TiVO₄ (Amm2) / ML-r2SCAN+U / electron density-of-states effective mass: 3.4 m_0
NLi4Sc(LiPO3)2 (P63mc) / ML-r2SCAN+U+rVV10 / electron density-of-states effective mass: 3.8 m_0
P₉H₁₉Ga₁₀O (P-1) / ML-r2SCAN+rVV10 / electron density-of-states effective mass: 1.10 m_0
NaCo₂P₃O₁₀ (P2₁/m) / ML-r2SCAN+U / electron density-of-states effective mass: 24.8 m_0
C15H12Br2S2 (P-1) / ML-r2SCAN+rVV10 / electron density-of-states effective mass: 5.4 m_0
C9H10PuNO12 (P-1) / ML-r2SCAN+rVV10 / electron density-of-states effective mass: 11.3 m_0
Ni2InAlO5 (P21) / ML-r2SCAN+U+rVV10 / electron density-of-states effective mass: 0.37 m_0
CsMgIrCl₆ (P312) / ML-r2SCAN+rVV10 / electron density-of-states effective mass: 13.3 m_0
BaAlH₅ (Pbcm) / ML-r²SCAN / electron density-of-states effective mass: 0.94 m_0
KBaLaI₆ (P-31c) / ML-r2SCAN+rVV10 / electron density-of-states effective mass: 24.1 m_0
Ba3MgCs2O9 (R-3m) / ML-r2SCAN+U / electron density-of-states effective mass: 2.7 m_0
RhGaS₃ (R-3c) / ML-r²SCAN / electron density-of-states effective mass: 2.16 m_0
NaAl(PO4)F (P-1) / ML-r²SCAN / electron density-of-states effective mass: 0.50 m_0
Li₄LaAl₂H₁₃ (Cmcm) / ML-r²SCAN / electron density-of-states effective mass: 1.24 m_0
LiSiNbO5 (P21/c) / ML-r²SCAN / electron density-of-states effective mass: 4.3 m_0
LiLu2BiO6 (P21/c) / ML-r²SCAN / electron density-of-states effective mass: 0.76 m_0
K2Rb6Ce3Cl20 (P-1) / ML-r2SCAN+rVV10 / electron density-of-states effective mass: 34 m_0
K₂Zr₂CrFeS₈ (P-1) / ML-r²SCAN / electron density-of-states effective mass: 5.6 m_0
NiSbO₄ (P2/c) / ML-r2SCAN+U / electron density-of-states effective mass: 2.7 m_0
Si₂Te₂I (P-1) / ML-r2SCAN+rVV10 / electron density-of-states effective mass: 0.96 m_0
Ce₂SbH₃ (C2/m) / ML-r²SCAN / electron density-of-states effective mass: 1.75 m_0
HfVO₄ (C2/m) / ML-r2SCAN+U / electron density-of-states effective mass: 8.3 m_0
SrPdO₃ (P6₃cm) / ML-r²SCAN / electron density-of-states effective mass: 6.9 m_0
Nd10S19 (P42/n) / ML-r2SCAN+rVV10 / electron density-of-states effective mass: 0.50 m_0
Tl₂ThU₃O₁₂ (R-3m) / ML-r²SCAN / electron density-of-states effective mass: 26.0 m_0
Mg2In2S5 (P3m1) / ML-r2SCAN+rVV10 / electron density-of-states effective mass: 0.246 m_0
KCoP₄O₁₂ (C2/c) / ML-r²SCAN / electron density-of-states effective mass: 23.4 m_0
CsFeIrS₃ (P-1) / ML-r²SCAN / electron density-of-states effective mass: 7.7 m_0
Ca₃(PO₄)₂ (Cmce) / ML-r²SCAN / electron density-of-states effective mass: 0.60 m_0
Cs₂CeBi₂ (Ibam) / ML-r2SCAN+rVV10 / electron density-of-states effective mass: 8.5 m_0
MgCr₃(P₂S₇)₂ (Pmn2₁) / ML-r2SCAN+U / electron density-of-states effective mass: 6.5 m_0
RhSnF₆ (P-1) / ML-r²SCAN / electron density-of-states effective mass: 3.0 m_0